Estimates only: a machine-learned model predicted what each named method would give, and no value below is a calculation or measurement. Some random noise has been added.

The short answer is that the estimated DFT (r2SCAN) interface segregation energy (lowest-energy interface site minus semiconductor bulk site) for P on a host lattice site at the boundary between Si(001) and a film of ScNi2Ga (relaxed from COD 1523490) (remark: an idealized interface) is -1.0 eV.
Using estimated DFT (r2SCAN), we find that the bulk-to-interface segregation energy for the Ni_i defect where Nb meets Ge(111) (remark: an idealized interface) is about -2.8 eV.
In the estimated DFT (r2SCAN) description of one Au atom in an interstitial position at the plane of contact between a-La2O3 and Ge(001) (remark: an idealized interface; a learned potential made the glass), the segregation energy per atom (most stable interface position minus a position inside the semiconductor) is -2.6 eV.
When the Al-on-Si substitution at the plane of contact between ScB12 and Si(001) (remark: an idealized interface) is treated with estimated DFT (r2SCAN), the segregation energy (energy change on moving the dopant from inside the semiconductor to its most stable interface site) is -1.31 eV.
Estimated DFT (r2SCAN) puts the segregation energy per dopant atom for one Zn atom in place of a host Si atom in the interfacial region of Ni2In3/Si(001) (remark: an idealized interface) at about -1.7 eV.
Question: For the B_Si substitutional defect at the junction of a-Hf2La2O7 and Si(001) (remark: an idealized interface; a learned potential made the glass), what is the dopant segregation energy in estimated DFT (r2SCAN)? Answer: -0.2 eV.
In the estimated DFT (r2SCAN) description of Be on a host lattice site in the interfacial region of Y/Si(110) (remark: an idealized interface), the interfacial dopant segregation energy is -2.13 eV.
Question: For Ru at an interstitial site at the interface that Si(111) forms with Pt2Ge (remark: an idealized interface), what is the segregation energy per atom (most stable interface position minus a position inside the semiconductor) in estimated DFT (r2SCAN)? Answer: -1.3 eV.
The estimated DFT (r2SCAN) functional places the interfacial dopant segregation energy for the Na/SiGe(001) heterointerface hosting Zn occupying one Si site (remark: an idealized interface) at -0.5 eV.
The predicted interface segregation energy (lowest-energy interface site minus semiconductor bulk site) for a single As atom replacing Si placed at the Cr-on-Si(001) interface (remark: an idealized interface), using estimated DFT (r2SCAN), is about -0.6 eV.
Checked the estimated DFT (r2SCAN) segregation energy for an interface between La and Ge(001) containing Al on a host lattice site (remark: an idealized interface) and got about -0.8 eV.
If estimated DFT (r2SCAN) is used for Cu at an interstitial site at the interface of Ge(001) with an overlayer of Mo3Si (remark: an idealized interface), the resulting segregation energy (best interface site versus semiconductor bulk, negative values favour pile-up) is -1.8 eV.
Our estimated DFT (r2SCAN) estimate of the segregation energy per dopant atom for Te on the Si sublattice at the buried interface of NiP-covered Si(110) (remark: an idealized interface) is -1.7 eV.
